Surrogate-model predictions

crystal & space group & case & theory & result \\
\hline
diamond cubic elemental silicon & - & Ag_Si–Ge_Si center & ML-estimated HSE & pairing energy for (Ag_Si–Ge_Si) (q = -1) formed from Ag_Si (q = -1) + Ge_Si (q = 0) (> 0 is attractive) 0.11 eV \\
wurtzite zinc monoxide & - & Ti_Zn–Ti_Zn center & surrogate HSE & pairing energy for Fermi energy at mid-gap (> 0 is attractive) -1.63 eV \\
zircon-type hafnium(IV) silicate & - & Cl_O–Y_Hf center & surrogate HSE & pairing energy for Fermi energy at the conduction band edge (> 0 is attractive) -0.17 eV \\
diamond (carbon) & - & In_C–Sn_C center & surrogate HSE & pairing energy for (In_C–Sn_C) (q = +2) formed from In_C (q = +1) + Sn_C (q = 0) + h⁺ (> 0 is attractive) 2.64 eV \\
beta-Ga2O3 & C2/m & interstitial Ga next to interstitial N & estimated HSE & pairing energy for neutral pair from neutral constituents (> 0 is attractive) 2.73 eV \\
anatase TiO2 & I41/amd & F on O's site next to interstitial Cr & ML-predicted HSE & pairing energy for (F_O–Cr_i) (q = +5) formed from F_O (q = +1) + Cr_i (q = +4) (> 0 is attractive) -0.28 eV \\
tetragonal strontium titanium trioxide & I4/mcm & Si_Sr–Va_O center & ML-HSE & pairing energy for neutral pair from neutral constituents (> 0 is attractive) 0.31 eV \\
alpha-aluminum(III) oxide & - & Li_Al–Y_Al center & surrogate HSE & pairing energy for (Li_Al–Y_Al) (q = +2) formed from Li_Al (q = +1) + Y_Al (q = +1) (> 0 is attractive) 0.67 eV \\
ferroelectric orthorhombic hafnium(IV) oxide & - & Li_Hf–Ni_i center & ML-estimated HSE & pairing energy for Fermi level at the host's own trapped hole's level (> 0 is attractive) 0.98 eV \\
wurtzite aluminium nitride & - & As_Al–Va_N center & estimated HSE & pairing energy for (As_Al–Va_N) (q = -3) formed from As_Al (q = -2) + Va_N (q = -1) (> 0 is attractive) 3.04 eV \\
ordered Hf0.5Zr0.5O2 & Pc & La_Zr–Re_Hf center, chemically ordered alloy & ML-predicted HSE & pairing energy for Fermi level at the host's own trapped hole's level (> 0 is attractive) 0.02 eV \\
zinc-blende indium monophosphide & F-43m & Sc_In–Va_P center & ML-predicted HSE & pairing energy for (Sc_In–Va_P) (q = +1) formed from Sc_In (q = 0) + Va_P (q = +1) (> 0 is attractive) 0.15 eV \\
4H-SiC & P63mc & Be on Si's site next to Sn on C's site & ML-predicted HSE & pairing energy for (Be_Si–Sn_C) (q = +2) formed from Be_Si (q = 0) + Sn_C (q = +2) (> 0 is attractive) 3.44 eV \\
alpha-quartz germanium(IV) oxide & P3121 & Ba_Ge–Va_Ge center & ML-estimated HSE & pairing energy for (Ba_Ge–Va_Ge) (q = -3) formed from Ba_Ge (q = -2) + Va_Ge (q = -1) (> 0 is attractive) 2.29 eV \\
β-trisilicon tetranitride & P63/m & Sc_Si–C_i center & estimated HSE & pairing energy for (Sc_Si–C_i) (q = +1) formed from Sc_Si (q = -1) + C_i (q = +2) (> 0 is attractive) 1.84 eV \\
2H-moly disulfide & P63/mmc & Nb_Mo–Sb_Mo center & surrogate HSE & pairing energy for Fermi energy at the conduction band edge (> 0 is attractive) -0.47 eV \\
zinc-blende GaAs & F-43m & Ge on Ga's site next to Ta on Ga's site & ML-estimated HSE & pairing energy for (Ge_Ga–Ta_Ga) (q = +2) formed from Ge_Ga (q = +1) + Ta_Ga (q = +1) (> 0 is attractive) -0.25 eV \\
2H-tungsten(IV) selenide & P63/mmc & Sc_W–H_i center & ML-predicted HSE & pairing energy for Fermi energy at the conduction band edge (> 0 is attractive) 0.89 eV \\
hexagonal gallium mononitride & - & In_Ga–Cr_i center & ML-estimated HSE & pairing energy for (In_Ga–Cr_i) (q = +1) formed from In_Ga (q = 0) + Cr_i (q = +1) (> 0 is attractive) 0.1 eV \\
zinc-blende ZnS & F-43m & C_S–Hf_Zn center & estimated HSE & pairing energy for Fermi energy at the valence band edge (> 0 is attractive) -0.22 eV \\
m-zirconium(IV) oxide & - & pair made of a tantalum substitutional on zirconium and an interstitial vanadium atom & ML-HSE & pairing energy for Fermi level at the host's own trapped hole's level (> 0 is attractive) -0.37 eV \\
α-quartz SiO2 & P3221 & I on O's site next to Nb on Si's site & ML-estimated HSE & pairing energy for (I_O–Nb_Si) (q = +1) formed from I_O (q = +1) + Nb_Si (q = 0) (> 0 is attractive) 1.18 eV \\
indium gallium zinc oxide & P2/m & Mg_In–N_O center, chemically ordered alloy & ML-estimated HSE & pairing energy for (Mg_In–N_O) (q = +4) formed from Mg_In (q = 0) + N_O (q = +4) (> 0 is attractive) 2.07 eV \\
ceria (ceric oxide) & Fm-3m & Cl_i–H_i center & ML-estimated HSE & pairing energy for (Cl_i–H_i) (q = +3) formed from Cl_i (q = +2) + H_i (q = +1) (> 0 is attractive) 0.16 eV \\
bixbyite diindium trioxide & Ia-3 & Al_In–Y_In center & estimated HSE & pairing energy for Fermi level at the host's own trapped hole's level (> 0 is attractive) 0.15 eV \\
rutile tin(IV) oxide & P42/mnm & Ba_Sn–H_i center & ML-estimated HSE & pairing energy for Fermi energy at mid-gap (> 0 is attractive) 1.39 eV \\
zinc-blende Si0.5Ge0.5 & F-43m & Sn_Ge–Va_Ge center, chemically ordered alloy & ML-HSE & pairing energy for neutral pair from neutral constituents (> 0 is attractive) 0.46 eV \\
sinoite (disilicon dinitride oxide) & - & B_Si–In_Si center & ML-estimated HSE & pairing energy for (B_Si–In_Si) (q = -2) formed from B_Si (q = -1) + In_Si (q = -1) (> 0 is attractive) -0.49 eV \\
germanium-I & - & Be_i–O_i center & ML-HSE & pairing energy for Fermi energy at mid-gap (> 0 is attractive) 0.65 eV \\
h-BN & P63/mmc & C on B's site next to interstitial vanadium (V, which isn't a vacancy) & surrogate HSE & pairing energy for (C_B–vanadium_i) (q = -1) formed from C_B (q = 0) + vanadium_i (q = -1) (> 0 is attractive) 2.04 eV \\
zirconium(IV) silicate & I41/amd & N_O–N_O center & ML-HSE & pairing energy for (N_O–N_O) (q = +3) formed from N_O (q = +1) + N_O (q = +2) (> 0 is attractive) 3.76 eV \\
cubic scandium sesquioxide & - & Va_Sc–Va_Sc center & surrogate HSE & pairing energy for Fermi energy at mid-gap (> 0 is attractive) -1.78 eV \\